Machine-learning estimates, not calculations

Crystal; Theory; Remark; Work of separation W_sep [J m⁻²]
film of ScGe(111) on PrH2(110); ML-predicted r2SCAN+rVV10; -; 1.3
film of YH2(110) on hexagonal Co(10-11); ML-predicted r2SCAN+rVV10; -; 2.2
Pm-3m CoAl(110) on Pmmn CuTe(001); ML-predicted r2SCAN+rVV10; -; 1.4
film of Mo3Si(110) on tetragonal MoO2(100); ML-predicted r2SCAN+rVV10; -; 2.8
Ia-3 La2O3(110) on Fddd RuAl2(111); ML-predicted r2SCAN+rVV10; -; 1.8
Ru(0001) on rutile-type MgF2(101); ML-predicted r2SCAN+rVV10; this method failed a lab check: a work of adhesion's change between two substrates; 0.7
film of KNiF3(100) on Mg2Sn(111); ML-predicted r2SCAN+rVV10; -; 0.9
film of ScNi2(100) on Na4OI2(001); ML-predicted r2SCAN+rVV10; this method failed a lab check: work of separation; 0.6
film of monoclinic MoO2(010) on PtCoO2(01-12); ML-predicted r2SCAN+rVV10; -; 1
film of Ga(100) on MnS(100); ML-predicted r2SCAN+rVV10; this method failed a lab check: work of separation; 0.7
film of Pd2B(010) on BeO(11-20); ML-predicted r2SCAN+rVV10; this method failed a lab check: work of separation; 0.8
film of FePd(001) on NiB(111); ML-predicted r2SCAN+rVV10; -; 4.8
film of Mo2C(111) on Os(0001); ML-predicted r2SCAN+rVV10; -; 4.7
film of NbC(100) on MnF2(100); ML-predicted r2SCAN+rVV10; this method failed a lab check: work of separation; 1.1
Pm-3m FeNi3(100) on C2/m BiSe2(100); ML-predicted r2SCAN+rVV10; this method failed a lab check: work of separation; 2.7
film of KPrO2(0001) on Cs2GeF6(110); ML-predicted r2SCAN+rVV10; -; 0.3